# Output of a DFT surrogate for possibly hypothetical materials

Calculations on the (110) surface of ZrPd3 [Pmn21] with ML-DFT (r2SCAN) yield an E_surf of 1.9 J m⁻².
Calculations on thallium ruthenium fluoride (Tl₄RuF₆) [R3̄c] with ML-DFT (r2SCAN) (remark: without LO-TO splitting) yield a top zone-centre optical mode of 443 cm-1.